The following values are all machine-learning estimates of the named functional's results, rather than calculations or measurements. Some random noise has been added.

Property: pairwise binding energy; system: Cr substituting for Ge directly beside a single Ru atom replacing Ge in SiGe (F-43m) (remark: all defects neutral); surrogate HSE06 value: 0.17 eV.
Density functional theory with surrogate HSE06 puts the defect binding energy (pair and separate parts all uncharged, positive means bound) for the 1NN complex of one F atom in an interstitial position with one Cd atom in place of a host Ge atom in Ge at 1.06 eV.
The surrogate HSE06 result for the binding energy (drop in energy from two distant neutral defects to one neutral pair) of SiGe (F-43m) containing the Na interstitial and the Cu interstitial as nearest neighbours is 0.6 eV.
The defect binding energy (pair and separate parts all uncharged, positive means bound) obtained with surrogate HSE06 for the Cd_Ge substitutional defect in the first coordination shell of an interstitial Cr atom in germanium is 1.4 eV.
The surrogate HSE06 interstitial binding energy (relative to the existing neutral cluster and a distant neutral interstitial, positive if bound) for silicon containing one B atom in an interstitial position attached to the vacancy-dopant cluster Mg3V is 2.33 eV.
In surrogate HSE06, the defect-pair binding energy associated with a single Ge vacancy in germanium after capturing the Nb_i defect (remark: all defects neutral) is 2.92 eV.
For the nearest-neighbour pair of Fe at an interstitial site and Co substituting for Ge in SiGe, the neutral-pair binding energy expected from surrogate HSE06 is 1.8 eV.
Within the surrogate HSE06 approximation, the binding energy (energy released when two neutral defects form a neutral pair) for an interstitial B atom and W on the Ge sublattice on neighbouring sites in Ge (Fd-3m) takes the value 2.5 eV.
In the surrogate HSE06 description of an empty Ge lattice site and Cr occupying one Ge site on neighbouring sites in SiGe, ordered as zinc blende (the real alloy is random) (remark: all defects neutral), the defect-pair binding energy is 2.1 eV.
In this work, the binding energy (neutral pair relative to its separate neutral parts, positive if bound) for Re substituting for Si as a nearest neighbour of a single Pd interstitial in Si (Fd-3m) at the surrogate HSE06 level is 2.0 eV.
With the surrogate HSE06 functional, the sequential binding energy (energy with which the preformed neutral cluster holds one further neutral interstitial) for the Sb2V cluster in silicon with an interstitial Pd atom attached works out to 3.2 eV.
The surrogate HSE06 result for the defect binding energy (pair and separate parts all uncharged, positive means bound) of the 1NN complex of N at a site normally held by Si with substitutional Re on the Si site in silicon is 2.0 eV.
For reference, the surrogate HSE06 interstitial binding energy (relative to the existing neutral cluster and a distant neutral interstitial, positive if bound) for silicon containing interstitial Au attached to a complex of one vacancy and four Bi on adjoining lattice sites is 0.7 eV.
Q: What is the surrogate HSE06 vacancy-dopant cluster binding energy (amount by which the neutral cluster lies below all its isolated neutral parts) for a monovacancy with one Se and one Sn substituted in its first shell in Si (Fd-3m)? A: 3.6 eV.
Based on surrogate HSE06, the total cluster binding energy for a monovacancy with two As and one Si substituted in its first shell in Ge (Fd-3m) (remark: all defects neutral) is estimated at about 3.1 eV.
Within surrogate HSE06, the defect-pair binding energy (all species neutral, positive for attraction) for the Au interstitial directly beside substitutional Zn in germanium comes to 1.25 eV.
In the surrogate HSE06 description of the nearest-neighbour configuration of P on the Ge sublattice and an extra S atom between lattice sites in germanium, the binding energy (separated minus paired, all defects neutral) is about 0.75 eV.
The entry for germanium containing substitutional Hf on the Ge site and the O_i defect as nearest neighbours records the surrogate HSE06 pair stabilization energy (energy saved by combining two neutral defects into a neutral complex) as 2.3 eV.
